Values estimated by a neural network.

Calculations on an Ir<sub>2</sub>P/β-Ga<sub>2</sub>O<sub>3</sub>(-201) Schottky contact with ML-DFT-r2SCAN yield an interface energy of 1.25 J/m². Calculations on a Pb/CdS(000-1) Schottky contact with ML-DFT-r2SCAN yield an interface energy of 0.20 J/m². With ML-DFT-r2SCAN, we obtain for a W<sub>2</sub>B/SiGe(110) Schottky contact an interface energy of 1.70 J/m². Calculations on MoSi2 on Cd2SeTe(001) with ML-DFT-r2SCAN yield an interface energy of 1.93 J/m².